Calculated results with some random noise added

wurtzite GaN (space group P63mc), Fe_Ga-Si_Ga complex / approximate HSE06 / binding energy of the neutral pair: 0.89 eV
3C-SiC, N at a C site beside C on the Si site / approximate HSE06 / pair binding energy (C_Si(0) + N_C(+1) + e⁻ → C_Si–N_C(0)): 0.36 eV
wurtzite AlN (space group P63mc), nearest-neighbour pair of Mg substituting for Al and one H atom in an interstitial position / approximate HSE06 / binding energy (positive if they attract) (Mg_Al(-1) + H_i(-1) → Mg_Al–H_i(-2)): -0.2 eV
β-Ga2O3 (space group C2/m), one Si atom in place of a host Ga atom with the Zr-on-Ga substitution as its nearest neighbour / approximate HSE06 / binding energy evaluated at mid-gap: -0.06 eV
polar orthorhombic HfO2, one Ti atom in place of a host Hf atom paired with Sr on the Hf sublattice at nearest-neighbour distance / approximate HSE06 (remark: the host may rearrange around Sr_Hf–Ti_Hf(+2); the host may rearrange around Sr_Hf(+2)) / complex binding energy for total charge +2: 1.08 eV
Si-I, C_Si-Te_Si complex / approximate HSE06 / complex binding energy with E_F at the valence band's top: -0.26 eV
wurtzite ZnO (space group P63mc), Ga_Zn-S_O pair / approximate HSE06 / binding energy in the neutral charge state: -0.43 eV
α-quartz SiO2, one F atom in an interstitial position immediately neighbouring the P-on-Si substitution / approximate HSE06 (remark: P_Si–F_i(0) is lower with its parts further apart; F_i can rearrange into a lower defect) / binding energy (positive if they attract) (P_Si(+1) + F_i(-1) → P_Si–F_i(0)): 0.79 eV